# Properties predicted by machine learning (not simulated directly)

TlReP$_2$H$_2$O$_9$ (P1)
functional: ML-r²SCAN+rVV10
energy of formation: -1.8 eV per atom

Hf$_5$Th$_{17}$Ge$_2$O$_{48}$ (P1)
functional: ML-HSE
estimated band gap: 5.7 eV

Y$_2$Nb$_3$Si$_4$ (P4$_1$2$_1$2), (112) surface plane
functional: ML-RPBE
adsorption energy of H by RPBE: -1.0 eV

Sn$_3$P$_4$ (P$\bar{4}$3m), temperature: 300
functional: ML-r²SCAN+rVV10
mean lattice thermal conductivity with one isotope of each element at 300 K by the Boltzmann equation in r2SCAN: 20 W/(m K)

Ag(111)/Ti-terminated aluminium diboride-structured TiB$_2$(0001) interface
functional: ML-r²SCAN+rVV10
remark: this method failed a lab check
work of separation: 3.4 J/m²

Mg$_2$In$_3$CrS$_8$ (R$\bar{3}$m)
functional: ML-r²SCAN and HSE06
electronic permittivity: 5.8

Ca$_2$YNpN$_4$ (P2)
functional: ML-r²SCAN
hole mass: 4 m_e

Ta$_6$P (P6$_3$/m), (0001) surface plane
functional: ML-RPBE
adsorption energy of CO by RPBE: -2.6 eV

Cs (Im-3m), (110) surface
functional: ML-r²SCAN+rVV10
work function: 2.1 eV

Rb$_3$Cd$_2$Sn$_3$F$_{15}$ (R3c)
functional: ML-r²SCAN
static permittivity: 11

Ba$_4$Zn$_3$Si$_5$ (P6$_3$/mmc), (0001) surface plane
functional: ML-r²SCAN
work function: 1.7 eV

monolayer SnS2 on Pd(100)
functional: ML-r²SCAN+rVV10
unrelaxed work of separation: 2.2 J/m²

K$_2$TiO$_2$Te (Cmce), T/K = 300
functional: ML-r²SCAN
isotopically pure lattice thermal conductivity: 1.7 W/(m K)

Re$_{28}$P$_3$W$_4$N$_{21}$ (P2/m)
functional: ML-DFT-LDA
estimated band gap: 0.0 eV

Li on 4H-SiC(000-1)
functional: ML-r²SCAN
interface energy: 1.1 J/m²

titania (Pbca), substitutional tantalum impurity at the titanium site
functional: ML-r²SCAN with HSE06 band edges
remark: further charges may be stable
transition level above valence band (+1/0): 3.7 eV

Na$_3$Be$_7$Ga$_7$B$_8$O$_{31}$ (C2)
functional: ML-HSE
electronic permittivity: 2.9

Ag2InGe2Si3P6 (Cm)
functional: ML-HSE
estimated band gap: 0.3 eV

Ti$_2$Ga contact to Ga$_2$AsP(001)
functional: ML-r²SCAN
interface energy: 0.3 J/m²

Ag$_2$HfCl$_6$ (P$\bar{3}$1m)
functional: ML-r²SCAN
electronic permittivity by r2SCAN: 3.7

TlNiW2Te6 (P-62m)
functional: ML-r²SCAN+rVV10
bulk modulus: 35 GPa

bilayer of Nb$_2$CS$_2$
functional: ML-r²SCAN+rVV10
remark: this method failed a lab check
work of separation: 0.38 J/m²

Ag$_3$SbSe$_4$ (Pmn2$_1$), (010) surface plane
functional: ML-RPBE
adsorption energy of OH by RPBE: 1.3 eV

Cs$_2$CuF$_8$ (P$\bar{1}$)
functional: ML-HSE
estimated band gap: 2.2 eV